Estimates from a network trained on simulations for materials that may not exist (not calculations)

Crystal & Functional & Result \\
\hline
Si/MgS0.4375Se0.5625 on Si0.875Ge0.125(001) & ML-HSE06 + spin-orbit coupling & estimated band gap of MgS$_{0.4375}$Se$_{0.5625}$ 2.9 eV \\
In$_{0.0625}$Al$_{0.5625}$Ga$_{0.375}$As/In$_{0.25}$Ga$_{0.75}$As, strained to Si$_{0.4375}$Ge$_{0.5625}$ (001) & ML-HSE06 + spin-orbit coupling & estimated band gap of In$_{0.25}$Ga$_{0.75}$As 0.9 eV \\
In$_{0.1875}$Al$_{0.6875}$Ga$_{0.125}$As/In$_{0.1875}$Al$_{0.625}$Ga$_{0.1875}$As$_{0.375}$Sb$_{0.625}$, strained to GaAs$_{0.1875}$P$_{0.8125}$ (110) & ML-HSE06 + spin-orbit coupling & estimated band gap of In$_{0.1875}$Al$_{0.625}$Ga$_{0.1875}$As$_{0.375}$Sb$_{0.625}$ 0.53 eV \\
Si$_{0.09375}$Ge$_{0.90625}$/InAs, strained to In$_{0.25}$Al$_{0.75}$P (110) & ML-HSE06 + spin-orbit coupling & estimated band gap of InAs 0.31 eV \\
In$_{0.125}$Al$_{0.125}$Ga$_{0.75}$As$_{0.125}$P$_{0.875}$/AlP, strained to InP (001) & ML-HSE06 + spin-orbit coupling & estimated band gap of AlP 1.4 eV \\
In$_{0.8125}$Ga$_{0.1875}$As/ZnSe, strained to InP (001) & ML-HSE06 + spin-orbit coupling & estimated band gap of ZnSe 1.9 eV \\
In0.625Ga0.375As0.25P0.75/In0.4375Al0.5625As on In0.875Al0.125As(001) & ML-HSE06 + spin-orbit coupling & estimated band gap of In$_{0.4375}$Al$_{0.5625}$As 1.2 eV \\
Al$_{0.125}$Ga$_{0.875}$As/AlAs$_{0.75}$P$_{0.25}$, strained to In$_{0.0625}$Ga$_{0.9375}$As (001) & ML-HSE06 + spin-orbit coupling & estimated band gap of AlAs$_{0.75}$P$_{0.25}$ 1.9 eV \\
InAs/In$_{0.125}$Ga$_{0.875}$Sb, strained to InP (001) & ML-HSE06 + spin-orbit coupling & estimated band gap of In$_{0.125}$Ga$_{0.875}$Sb 0.50 eV \\
GaAs/Al$_{0.0625}$Ga$_{0.9375}$As, strained to GaAs (110) & ML-HSE06 + spin-orbit coupling & estimated band gap of Al$_{0.0625}$Ga$_{0.9375}$As 1.4 eV \\
In0.3125Al0.6875As/In0.3125Ga0.6875As0.8125P0.1875 on InAs(001) & ML-HSE06 + spin-orbit coupling & estimated band gap of In$_{0.3125}$Ga$_{0.6875}$As$_{0.8125}$P$_{0.1875}$ 0.35 eV \\
Hg0.0625Cd0.5Mg0.4375S0.125Se0.75Te0.125/In0.75Ga0.25As on GaSb(001) & ML-HSE06 + spin-orbit coupling & estimated band gap of In$_{0.75}$Ga$_{0.25}$As 0.26 eV \\